| Crystal | Space group | Theory | Result |
|---|---|---|---|
| barium magnesium antimonide BaMgSb2 | No. 139 | ML-r²SCAN+rVV10 | E_form (SOC) -0.9 eV/atom |
| hafnium gallium germanide Hf5GaGe3 | No. 187 | ML-r2SCAN meta-GGA | density of states at the Fermi level 0.50 per eV per atom |
| Rb2AsPS6 | No. 71 | ML-r²SCAN+rVV10 | vibrational free energy at 600 K -158 meV per atom |
| rhodium silver arsenide Rh5AgAs2 | No. 13 | ML-r²SCAN+rVV10 | E_coh 5.0 eV/atom |
| intermetallic La8Y6GaCu2 | No. 63 | ML-r2SCAN meta-GGA | elastic modulus c66 21 GPa |
| C22H30Cl4N8Pd | P-1 | ML-r²SCAN+rVV10 shifted to the HSE06 gap | α_dir(589 nm) 0 per μm |
| FrGeH | No. 11 | ML-HSE06 hybrid DFT | predicted minimum vertical gap between the valence and conduction bands 1.0 eV |
| YFe2CeO2S2 | Cmmm | ML-r2SCAN meta-GGA | density of states at the Fermi energy 0.28 per eV per atom |
| Ba15Nb5Ga2Fe3O35 | P-1 | ML-r2SCAN meta-GGA | mean-field transition temperature T_MF 201 K |
| titanium tungsten silicide Ti2W3Si | No. 146 | ML-r2SCAN meta-GGA | c_v at 298 K 0.20 J/g·K |
| Hf7B3 | P63mc | ML-r2SCAN meta-GGA | speed of longitudinal sound waves 4.4 km s⁻¹ |
| intermetallic Mg4Pd5Bi4 | No. 160 | ML-r2SCAN meta-GGA | luminous transmittance T_lum for a 10 nm thin film 36 % |
| Ba4MgAu2 | P-6m2 | ML-r2SCAN meta-GGA | interband contribution to ε_2 at 0.5 eV 56 |
| intermetallic Ba9TiFe17Co6 | No. 123 | ML-r2SCAN meta-GGA | Poisson's ratio σ 0.30 |
| copper iron nitride CuFe5N4 | No. 115 | ML-r2SCAN meta-GGA | volume-normalised absorption cross-section of a small spherical particle in water over 700–1350 nm 5.0 μm²/μm³ |
| W6GaGe | Cmmm | ML-r2SCAN meta-GGA | elastic modulus 319 GPa |